Calculated results with some random noise added

approximate HSE06 run on monoclinic HfO2, first-neighbour pair formed by N at a site normally held by O and Mg on the Hf sublattice finished: binding energy (positive if they attract) (Fermi level at the conduction band's bottom) = -0.48 eV